{"compound": "TiN(001) on tetragonal zirconia-structured ZrO2(101)", "method": "ML-r2SCAN+rVV10", "remark": "this method failed a lab check", "wetting angle θ [deg]": 103}
{"compound": "ordered Ba5GeTe2Se2.5S1.5", "space_group": "R3m", "method": "ML-r2SCAN+rVV10", "c-axis electron effective mass [m0]": 0.9}
{"compound": "InCu5B6Rh8Au13", "space_group": "Cm", "method": "ML-r²SCAN", "cohesive energy per atom [eV atom⁻¹]": 4.6}
{"compound": "Co2Pd14S7", "space_group": "Fmm2", "method": "ML-r²SCAN", "μ0M [T]": 0.05}
{"compound": "CaRu2Zn2B", "space_group": "P4/mmm", "method": "ML-r²SCAN", "Young's modulus of elasticity [GPa]": 149}
{"compound": "KNa2TbCl6", "space_group": "R-3", "method": "ML-r2SCAN+rVV10 shifted to the HSE06 gap", "n at 589 nm": 1.6}
{"compound": "Mg4TeAg3", "space_group": "Pmm2", "method": "ML-r²SCAN", "opaque-surface solar absorptance α_sol [%]": 30}
{"compound": "Ti4YCo", "space_group": "P4/mmm", "method": "ML-r²SCAN", "incompressibility K [GPa]": 96}